Machine-learning estimates, not calculations

Task: estimate the ML-predicted r2SCAN+rVV10 result for I41md NbP(103) on I4/mmm Tb2O2Te(101) (remark: this method failed a lab check: work of separation).
Answer: work of separation per unit area 1.1 J/m2

Task: estimate the ML-predicted r2SCAN+rVV10 result for RuAl(110) (Pm-3m) on a RbAgO(110) (I4/mmm) substrate (remark: this method failed a lab check: work of separation).
Answer: work of separation per unit area 0.8 J/m2

Task: estimate the ML-predicted r2SCAN+rVV10 result for Fd-3m SrPd2(110) on I-4 Zr3Te(100).
Answer: work of separation per unit area 2.7 J/m2

Task: estimate the ML-predicted r2SCAN+rVV10 result for Zr₅Si₃(0001) (P6₃/mcm) on a FePd(101) (P4/mmm) substrate.
Answer: work of separation per unit area 3.3 J/m2

Q: What does ML-predicted r2SCAN+rVV10 give for CoSi₂(110) (Fm-3m) on a LaSn₃(110) (Pm-3m) substrate?
A: The work of separation per unit area is 2 J/m2.

Q: What does ML-predicted r2SCAN+rVV10 give for Ni(111) (Fm-3m) on an Ag₂O(100) (Pn-3m) substrate (remark: this method failed a lab check: work of separation)?
A: The work of separation per unit area is 3.3 J/m2.

Q: What does ML-predicted r2SCAN+rVV10 give for Pnma PtSi(011) on P-4m2 InGaP2(100) [zincblende (110)] (remark: this method failed a lab check: work of separation)?
A: The work of separation per unit area is 1.7 J/m2.

Q: What does ML-predicted r2SCAN+rVV10 give for Mo₃Ga(100) (Pm-3n) on a HfO₂(001) (P4₂/nmc) substrate (remark: this method failed a lab check: work of separation)?
A: The work of separation per unit area is 1.9 J/m2.